A fitted model's guesses for materials that may not exist

amorphous gallium-antimony-sulfur (10 at.% Ga, 64 at.% Sb and 26 at.% S); ML-HSE06 (remark: a learned potential made the glass); predicted electronic band gap ignoring tail states 1.38 eV
amorphous Si18.2La12.2Mg10.1O48.8N10.7; ML-HSE06 (remark: a learned potential made the glass); predicted energy gap including band tails 4.42 eV
amorphous Sb46Ti36Al18 oxide; ML-HSE06 (remark: a learned potential made the glass); predicted energy gap including band tails 3.94 eV
amorphous Si22.4Ti13.1O51.6N12.9; ML-HSE06 (remark: a learned potential made the glass); predicted energy gap including band tails 3.22 eV
amorphous Si24.2La11.9O59.5N4.5; ML-r2SCAN (remark: a learned potential made the glass); predicted energy gap including band tails 3.94 eV
amorphous Si21.4Al16.8O49.4N12.4; ML-r2SCAN (remark: a learned potential made the glass); predicted energy gap including band tails 3.75 eV
amorphous La-Y-Si-Ti-O (cation ratio La:Y:Si:Ti = 46:27:19:8); ML-r2SCAN (remark: a learned potential made the glass); predicted energy gap including band tails 3.84 eV
amorphous Se62Y22La16 oxynitride with 30% N; ML-r2SCAN (remark: a learned potential made the glass); predicted energy gap including band tails 2.56 eV
amorphous germanium-antimony-selenium-sulfur (23 at.% Ge, 18 at.% Sb, 27 at.% Se and 32 at.% S); ML-HSE06 (remark: a learned potential made the glass); predicted electronic band gap ignoring tail states 2.27 eV
amorphous germanium-silicon-arsenic-tellurium (21 at.% Ge, 8 at.% Si, 54 at.% As and 17 at.% Te); ML-HSE06 (remark: a learned potential made the glass); predicted electronic band gap ignoring tail states 1.54 eV
amorphous Ga22Al14Sr6.3O52.5N5.2; ML-r2SCAN (remark: a learned potential made the glass); predicted energy gap including band tails 3.04 eV
amorphous arsenic-selenium-sulfur (34 at.% As, 51 at.% Se and 15 at.% S); ML-r²SCAN+D3 (remark: a learned potential made the glass); predicted electronic band gap ignoring tail states 1.73 eV
amorphous Zr14Si11.9Ta9.1O45.5N19.5; ML-HSE06 (remark: a learned potential made the glass); predicted energy gap including band tails 3.53 eV
amorphous Si50Mg28Sc12Al10 oxide; ML-HSE06 (remark: a learned potential made the glass); predicted energy gap including band tails 5.57 eV
amorphous Si18Ge7S49Se26; ML-HSE06 (remark: a learned potential made the glass); predicted electronic band gap ignoring tail states 3.05 eV
amorphous Sb71Mg29 oxide; ML-r2SCAN (remark: a learned potential made the glass); predicted energy gap including band tails 2.63 eV
amorphous As20Ga19Si10Se35Te16; ML-HSE06 (remark: a learned potential made the glass); predicted electronic band gap ignoring tail states 1.99 eV
amorphous germanium-arsenic-antimony-tellurium-selenium (8 at.% Ge, 14 at.% As, 32 at.% Sb, 6 at.% Te and 40 at.% Se); ML-r²SCAN+D3 (remark: a learned potential made the glass); predicted electronic band gap ignoring tail states 1.30 eV
amorphous Si-doped Al2O3 (22 cation % Si); ML-HSE06 (remark: a learned potential made the glass); predicted energy gap including band tails 5.42 eV
amorphous Si31.6Al6.9O36.8N24.6; ML-r2SCAN (remark: a learned potential made the glass); predicted energy gap including band tails 3.72 eV
amorphous silicon-arsenic (78 at.% Si and 22 at.% As); ML-HSE06 (remark: a learned potential made the glass); predicted electronic band gap ignoring tail states 2.03 eV
amorphous Si27.2Zr4.8Sr4.8O51.8N11.4; ML-HSE06 (remark: a learned potential made the glass); predicted energy gap including band tails 4.28 eV
amorphous germanium-arsenic-selenium (31 at.% Ge, 15 at.% As and 54 at.% Se); ML-r²SCAN+D3 (remark: a learned potential made the glass); predicted electronic band gap ignoring tail states 1.54 eV
amorphous Si-La-Sr-O (cation ratio Si:La:Sr = 59:37:4); ML-HSE06 (remark: a learned potential made the glass); predicted energy gap including band tails 5.77 eV
amorphous Si21.5Y12Ta2.9O54N9.5; ML-HSE06 (remark: a learned potential made the glass); predicted energy gap including band tails 4.56 eV
amorphous Si31.1La6.4O43.7N18.7; ML-r2SCAN (remark: a learned potential made the glass); predicted energy gap including band tails 3.40 eV
amorphous silicon-tellurium-selenium-sulfur (17 at.% Si, 26 at.% Te, 11 at.% Se and 46 at.% S); ML-HSE06 (remark: a learned potential made the glass); predicted electronic band gap ignoring tail states 2.10 eV
amorphous Si22.4Ta10.3Al1.7O50.5N15.1; ML-r2SCAN (remark: a learned potential made the glass); predicted energy gap including band tails 2.61 eV
amorphous germanium-silicon-arsenic-tellurium-selenium (21 at.% Ge, 12 at.% Si, 25 at.% As, 36 at.% Te and 6 at.% Se); ML-r²SCAN+D3 (remark: a learned potential made the glass); predicted electronic band gap ignoring tail states 1.15 eV
amorphous Sb13Si15Se72; ML-r²SCAN+D3 (remark: a learned potential made the glass); predicted electronic band gap ignoring tail states 1.64 eV
amorphous Si64S26Te10; ML-r²SCAN+D3 (remark: a learned potential made the glass); predicted electronic band gap ignoring tail states 1.63 eV
amorphous Si19.7La10.4Ti7.1O50.3N12.6; ML-HSE06 (remark: a learned potential made the glass); predicted energy gap including band tails 3.68 eV